Mg4Zn3Ag2Sn4Pt2(010) surface (space group Pmm2)
functional: ML-RPBE
RPBE adsorption energy of O: -0.5 eV

amorphous As34Hf4Te62
functional: ML-r²SCAN with HSE06's shift
remark: a learned potential made the glass; this method failed a lab check
estimated E_Tauc: 0.7 eV

Li2Co3TaO8 (space group P4_332), neutral vacancy on the O sublattice (V_O), oxygen chemical potential at its upper limit
functional: ML-r²SCAN+rVV10
defect formation enthalpy ΔH_f: 4.4 eV

amorphous As9Sb35Se33Te23
functional: an ML model of a learned potential
volumetric mass density: 5.4 g/cm3

PtCd/Al2O3 stack
functional: ML-r2SCAN
remark: a learned potential made the glass
unrelaxed work of adhesion: 1.0 J m-2

V2CSe2 (space group P-3m1)
functional: ML-r²SCAN+rVV10
modulus of rigidity: 44 GPa

CsGdCuSe3 (space group Cmcm)
functional: ML-r2SCAN
formation energy per atom: -1.4 eV atom⁻¹

Zr2Sb12P3C3S16 (space group P2/m)
functional: ML-r2SCAN
B_0: 20 GPa

CuAu(101)/KCl(110)
functional: ML-r²SCAN+rVV10 with HSE06 band edges
n-type Schottky barrier: 3.0 eV

Sb3Hf4O12(NO3) (space group P2_1/c)
functional: ML-r²SCAN+U+rVV10
remark: without LO-TO splitting
highest-frequency Γ mode without LO–TO splitting: 1106 cm^-1

Ti3Rh5 in contact with ZnS(001)
functional: ML-r2SCAN
γ_int: 0.9 J m-2

NaMgSn2Pd2Pt2 (space group Cm), Pd_Pt + Pt_Pd antisite pair, charge: 0
functional: ML-r2SCAN
close anti-site pair energy: 0.0 eV

zinc-blende BeTe(110)/rock-salt LiF(100) heterojunction
functional: ML-r²SCAN+rVV10 with HSE06 band edges
valence band offset (BeTe relative to LiF): 5.0 eV

Ag (metallic silver), single tin impurity atom
functional: ML-r2SCAN
solution energy relative to the elemental solute: 0.0 eV

K3TaS4 (space group Pnma)
functional: ML-HSE06
low-frequency dielectric constant: 8

Na3In2GaSe6 (space group R32), temperature: 300
functional: ML-r2SCAN
mean κ_lat at room temperature with no phonon–isotope scattering (r2SCAN phonon BTE): 0.6 W m-1 K-1

amorphous Ga27S67Sb6
functional: ML-r²SCAN+D3
remark: a learned potential made the glass
estimated band gap excluding tail states: 1.8 eV

amorphous Sb17Se58Si25
functional: ML-r²SCAN+rVV10
remark: a learned potential made the glass
Young modulus: 16 GPa

amorphous Hf0.44La0.3Zr0.26O1.85
functional: ML-r²SCAN with HSE06's shift
remark: a learned potential made the glass; this method failed a lab check
estimated E_Tauc: 5.3 eV

largely disordered W3Ba/HfO2 stack, interfacial oxygen 2 nm⁻²
functional: ML-r2SCAN
remark: a learned potential made the glass
unrelaxed work of adhesion: 2.8 J m-2

Ba3Al2H6Cl6 (space group Pnnm), vacancy on the Cl sublattice (V_Cl)
functional: ML-DD-RSH-CAM
remark: further charges may be stable
transition level ε(0/-) measured from the VBM: 5.7 eV

Ca12LaSn2Ru9Pt3 (space group C2/m)
functional: ML-r2SCAN
estimated bandgap energy: 0.0 eV

Sr4Nb2O9 (space group P-3c1), Nb on Sr's site
functional: ML-DD-RSH-CAM
remark: further charges may be stable
transition level ε(0/-) measured from the VBM: 5.7 eV

largely disordered Hf3Be/HfO2 stack, interfacial oxygen 4.5 nm⁻²
functional: ML-r2SCAN
remark: a learned potential made the glass; this method failed a lab check
EWF: 3.5 eV

amorphous Co49B35Zr11Mo5
functional: ML-r2SCAN
remark: a learned potential made the glass
formation energy per atom (E_form): -0.2 eV atom⁻¹

SrSO (space group P2_1), migration of the Sr vacancy, ion charge: 2, path: the easiest
functional: ML-HSE06 on a learned potential's paths
E_m: 0.9 eV

C14H18N2O3S (space group P-1)
functional: ML-r²SCAN+rVV10
m_h*: 11 m₀

Pt3Sn(111)/BaO-terminated BaZrO3(001)
functional: ML-r²SCAN+rVV10 with HSE06 band edges
n-type Schottky barrier: 2.2 eV

MgScVO4 (space group C2/m)
functional: ML-HSE06
optical dielectric constant: 3.8

orthorhombic PdGe(101)/SiO2(001) (P4_12_12) stack
functional: ML-r²SCAN+rVV10
remark: this method failed a lab check
W_sep: 1.5 J m-2

tetragonal Hf3Ge2(110)/monoclinic InGa3N4(010) [wurtzite (11-20)] stack
functional: ML-r²SCAN+rVV10
remark: this method failed a lab check
W_sep: 3.1 J m-2

TlMnCr2O8(10-1) surface (space group C2/m), from the bulk band edges
functional: ML-HSE06
ionization energy: 8.1 eV